Estimated by a model fitted to DFT

Compound, Method, Remark, Work of separation [J/m^2]
Fddd TiSi2(111) on R-3c ZnCO3(10-14), surrogate r2SCAN+rVV10, this method failed a lab check: work of separation, 0.41
SrPd2(110)/La3TaO7(001) stack, surrogate r2SCAN+rVV10, this method failed a lab check: work of separation, 1.36
HfB2(0001)/Rh2P(111) stack, surrogate r2SCAN+rVV10, -, 4.24
HfS2(0001)/CaCN2(11-20) stack, surrogate r2SCAN+rVV10, -, 0.38
InBi(102)/NbPd3(112) stack, surrogate r2SCAN+rVV10, -, 2.03
Ni3Sn4(001)/Pd3Te2(010) stack, surrogate r2SCAN+rVV10, -, 2.01
GdVO4(100)/CaIn2P2(0001) stack, surrogate r2SCAN+rVV10, -, 0.94
CdTe(110)/NaInS2(10-14) stack, surrogate r2SCAN+rVV10, -, 0.27
ZrTe(10-10)/GdGaO3(100) stack, surrogate r2SCAN+rVV10, this method failed a lab check: work of separation, 0.44
BaCu2O2(001)/Ba3TiS5(001) stack, surrogate r2SCAN+rVV10, -, 1.31
NaTmS2(10-14)/ZnSnP2(110) stack, surrogate r2SCAN+rVV10, -, 0.69
BiInO3(110)/Nb2Se9(001) stack, surrogate r2SCAN+rVV10, -, 0.59
K(110) coating on CoSi2(111) (fluorite type), surrogate r2SCAN+rVV10, "this method has passed no lab check, and failed one on pairs that react", 1.28
ZrW2(100)/Si(100) stack, surrogate r2SCAN+rVV10, this method failed a lab check: work of separation, 4.57
PdTe(10-10)/NbP(001) stack, surrogate r2SCAN+rVV10, -, 2.79
ZrGe2(010)/Li2PdO2(001) stack, surrogate r2SCAN+rVV10, this method failed a lab check: work of separation, 1.97
Pmmn Ag3Sn(021) on Cmcm ZrTe5(010), surrogate r2SCAN+rVV10, -, 0.49
BeO(11-20)/AlTaO4(010) stack, surrogate r2SCAN+rVV10, -, 2.21
Mg(10-10)/RuSb2(110) stack, surrogate r2SCAN+rVV10, this method failed a lab check: work of separation, 1.53
TbHg(111)/BaAu2P4(001) stack, surrogate r2SCAN+rVV10, this method failed a lab check: work of separation, 2.39
PdHg(110)/Be(0001) stack, surrogate r2SCAN+rVV10, -, 2.51
TlInS2(0001)/Y2Si2O7(110) stack, surrogate r2SCAN+rVV10, -, 0.28
NbGa3(112)/ScNbO4(110) stack, surrogate r2SCAN+rVV10, this method failed a lab check: work of separation, 0.94
P-31c Ti3O(10-11) on P4/mmm CoPt(001), surrogate r2SCAN+rVV10, -, 5.06